# Approximate values from a learned model for possibly hypothetical materials

Within ML-r2SCAN+rVV10, monoclinic LaTaHO₄ (P2₁/m) is found to have a CBM effective mass of 2.42 m0.